Estimates for ideal, clean interfaces

film of Fd3̄m Fe₃O₄(100) on R3̄m PdCoO₂(011̄2) | surrogate r2SCAN+rVV10 | interfacial work of separation: 2.2 J/m²
film of Im3̄m K(110) on Pnma Pt₃Ge₂(100) | surrogate r2SCAN+rVV10 | interfacial work of separation: 1.5 J/m²